Calculated results with some random noise added

According to approximate hybrid DFT (HSE06), the Mg-Zr pair (Mg_Al–Zr_Al) in α-alumina [R-3c] has a binding energy of the complex for Mg_Al^{0} + Zr_Al^{+} ⇌ (Mg_Al–Zr_Al)^{+} (> 0 is attractive) of -0.1 eV.
At the approximate hybrid DFT (HSE06) level, Si on Hf's site next to Y on Hf's site in monoclinic HfO2 [P21/c] (remark: the host may rearrange around Si_Hf–Y_Hf(+1)) shows a (0/+) defect level above the top of the valence band of 0.09 eV.